Estimated by a model fitted to DFT

{"compound": "SiC", "system": "Sn interstitial [+4], 4H", "method": "ML-predicted HSE06", "kinetic barrier to long-range diffusion [eV]": 3.52}
{"compound": "Hf0.5Zr0.5O2 in hafnia's polar orthorhombic form, with Hf and Zr in alternate (001) planes", "system": "Hf at an O site paired with Se on the O site", "method": "ML-estimated HSE06", "charge-neutral pair binding energy [eV]": 0.99}